{"compound": "Cs5AgBi2", "space_group": "Pmn21", "method": "ML-DFT (r2SCAN)", "shear modulus [GPa]": 4.6}
{"compound": "monoclinic Ni2RhPt6", "space_group": "C2/m, no. 12", "method": "ML-DFT (r2SCAN)", "shear modulus [GPa]": 91}
{"compound": "tetragonal Zr3TiSe4I4", "space_group": "P4_2/mmc, no. 131", "method": "ML-r2SCAN+rVV10", "shear modulus [GPa]": 21}
{"compound": "monoclinic Au7In3", "space_group": "C2/m, no. 12", "method": "ML-DFT (r2SCAN)", "shear modulus [GPa]": 15}